These calculated values have been blurred a little, so none is exact.

The approximate HSE number for the acceptor level (-1/0) above Ev of C on O's site next to W on Hf's site in HfZrO4 (Pc, an ordered alloy) is about 4.09 eV.
Approximate PBE0 | substitutional magnesium on the hafnium site adjacent to substitutional tantalum on the hafnium site in ordered Hf₀.₅Zr₀.₅O₂ (Pc, alloy with ordered site occupancy) (remark: the host may rearrange around Mg_Hf–Ta_Hf(+2); the host may rearrange around Mg_Hf–Ta_Hf(+1)) | double donor level (+1/+2) above Ev | 0.6 eV
For a system consisting of Mn on Al's site in wurtzite AlN (P63mc), the approximate r²SCAN donor level (0/+1) above Ev is 1.32 eV.
System: substitutional boron adjacent to substitutional silicon in cubic diamond (C); functional: approximate HSE; acceptor level (-1/0) above Ev: 1.48 eV.
If you need the transition level (+4/+6) above Ev for substitutional carbon on the oxygen site adjacent to substitutional gallium on the indium site in bixbyite In₂O₃ (remark: C_O–Ga_In(+6) may not be converged), approximate HSE gives 2.00 eV.
